formula  space group  case  method  remark  E_vac − E_VBM [eV]
CaNd₂TiO₆  P2₁/c  (113̄) face  ML-DFT (r2SCAN)  4f levels left out  5.78
CaSnN2  Pna21  (120) surface  ML-r²SCAN+rVV10  -  3.74
Cs₂SeO₄  Pnma  (011) face  ML-DFT (r2SCAN)  -  5.74
NaInSe2  I-42d  (110) surface  ML-DFT (r2SCAN)  -  5.85
C₁₈H₁₄OS₂  P1̄  (2̄11) face  ML-r²SCAN+rVV10  -  4.99
InGa₃Se₄  P2/c  (010) face  ML-r²SCAN+rVV10  -  5.45
Li₂VO₂N  Cmc2₁  (100) face  ML-DFT (r2SCAN)  -  5.40
Ag₂S₂O₇  P1̄  (010) face  ML-DFT (r2SCAN)  -  7.33
Na₂ZnGeTe₄  I4̄2m  (110) face  ML-r²SCAN+rVV10  -  4.00
Cs₆AlSb₃  P2₁/m  (010) face  ML-DFT (r2SCAN)  -  1.84
Ca₂NAt  R3̄m  (011̄5) face  ML-DFT (r2SCAN)  -  4.06
Ca₃ScAlSiS₈  Pc  (101) face  ML-DFT (r2SCAN)  -  5.71
MgSrZnF₆  P4₂nm  (110) face  ML-DFT (r2SCAN)  -  7.93
BaSrInNbO₆  F4̄3m  (331) face  ML-DFT (r2SCAN)  -  5.29
HeSi  Fd3̄m  (331) face  ML-DFT (r2SCAN)  -  5.03
MgCdTeS  R3m  (011̄5) face  ML-DFT (r2SCAN)  -  5.42
Bi2Te3  R-3m  (0001) surface  ML-r²SCAN+rVV10  -  5.56
Mn₂AgMo₄O₁₂  I4₁md  (114) face  ML-DFT (r2SCAN)  -  5.15
ScSb₃S₆  P2₁/m  (101̄) face  ML-r²SCAN+rVV10  -  5.24
Ca2Si3Ag6TeS10  I222  (100) surface  ML-r²SCAN+rVV10  -  5.39
ZnGa₂Ir₂S₇  P1̄  (100) face  ML-r²SCAN+rVV10  -  5.42
Hg₂VO₄  P2₁/c  (100) face  ML-DFT (r2SCAN)  -  6.89
RaCa2Y6O12  P-6  (11-21) surface  ML-r²SCAN+rVV10  -  4.75
MgF2  P42/mnm  (110) surface  ML-DFT (r2SCAN)  -  9.29